Estimates for ideal, clean interfaces

Cmcm Zr$_3$AlN (001) grown on Pm-3n V$_3$Ge (111) by ML-estimated r2SCAN+rVV10 => work of separation per unit area 3.9 J/m^2